Approximate values: calculated results with some random noise added.

If you need the unrelaxed work of separation for crystalline Nb3MoN4 on amorphous HfO2 with 7 O/nm² between them (remark: a learned potential made the glass), approximate r²SCAN gives about 3.77 J/m2.
When an interstitial H atom (H_i) in alpha-aluminum oxide is treated with approximate HSE, the metastable acceptor ionization energy (0/-) is 4.84 eV.
The acceptor ionization energy (0/-) obtained with approximate PBE0 for a complex of B on the Be site and F on the O site (B_Be–F_O) in wurtzite beryllia (P63mc) (remark: B_Be–F_O can rearrange into a lower defect) is about 8.29 eV.
[approximate HSE] The migration energy barrier along the [0 0 1] direction for migration of the Li interstitial in α-quartz silicon dioxide (P3221, singly positive) is about 0.1 eV.
Our approximate r²SCAN estimate of the segregation free energy at grain boundaries (ΔF_seg) for Os solute in Ru at 400 K is 0.15 eV.
Approximate HSE predicts the ΔE_seg (bulk Si → interface) for interstitial Li at the Si/Si0.75Ge0.25(001) interface (2D concentration of 1.66×10¹⁴ atoms per cm²) (remark: the alloy is an ordered stand-in) to be about -0.04 eV.
With approximate r2SCAN (Ansatz, on a learned potential's structure, coarse mesh), the segregation energy normalised per defect for a (10-11) Ru GB with C solute in interstitial void 1 is -0.45 eV.
In the case of a complex of La on the Al site and La on the Al site (La_Al–La_Al) in sapphire (aluminum oxide), the (2+/+) thermodynamic transition level below the conduction band edge from approximate HSE is 7.87 eV.
The approximate HSE functional places the migration barrier in all three dimensions for S migration by the interstitial mechanism in GaAs (F-43m, zinc-blende, charge 0) at about 0.66 eV.
For a complex of Be on the Ga site and Zn on the Ga site (Be_Ga–Zn_Ga) in beta-gallium(III) oxide (remark: the host may rearrange around Be_Ga–Zn_Ga(+1)), approximate PBE0 gives the (+/0) thermodynamic transition level above the valence band edge as about 1.20 eV.
